Surrogate-model predictions

crystal  functional  remark  W_sep [J/m²]
hexagonal LaCu2(0001)/orthorhombic InSbS3(001) interface  ML-estimated r²SCAN+rVV10  this method failed a lab check: work of separation  2.26
cubic La(100)/trigonal Si3N4(10-10) interface  ML-estimated r²SCAN+rVV10  this method failed a lab check: work of separation  2.96
Al(111) coating on MgSiN2(100)  ML-estimated r²SCAN+rVV10  this method failed its lab check  1.87
rhombohedral B13C2(0001)/trigonal BaMg2Bi2(0001) interface  ML-estimated r²SCAN+rVV10  this method failed a lab check: work of separation  1.67
tetragonal Sn(101)/orthorhombic WTe2(001) interface  ML-estimated r²SCAN+rVV10  -  0.39
Y(0001) coating on LaAlO3(11−20)  ML-estimated r²SCAN+rVV10  this method failed a lab check: a work of adhesion's change between two substrates  2.33
monoclinic Cu6Sn5(100)/cubic LiAlSi(110) interface  ML-estimated r²SCAN+rVV10  this method failed a lab check: work of separation  1.42
Pd(001) on SiO2(111) (α-cristobalite structure)  ML-estimated r²SCAN+rVV10  this method failed a lab check: a work of adhesion's change between two substrates  0.85
Pm-3m SrHg(100) on Pm-3m ThRh3(110)  ML-estimated r²SCAN+rVV10  -  2.98
hexagonal Zr2InN(0001)/cubic LiBr(110) interface  ML-estimated r²SCAN+rVV10  this method failed a lab check: work of separation  0.76
hexagonal Y5Si3(10-10)/orthorhombic NiSb2(010) interface  ML-estimated r²SCAN+rVV10  -  2.15
cubic YIr2(111)/tetragonal BiOCl(001) interface  ML-estimated r²SCAN+rVV10  this method failed a lab check: work of separation  1.27
P-3m1 SiTe2(01-11) on I4/mmm TaNi2(001)  ML-estimated r²SCAN+rVV10  -  3.1
Fm-3m Co2MnGe(110) on P4132 Ta3Al2C(110)  ML-estimated r²SCAN+rVV10  -  4.17
hexagonal Mn5Ge3(10-10)/cubic MgPd(110) interface  ML-estimated r²SCAN+rVV10  -  2.27
Pm-3m Pd3Sn(100) on P63/mcm Sc5Ge3(10-10)  ML-estimated r²SCAN+rVV10  -  4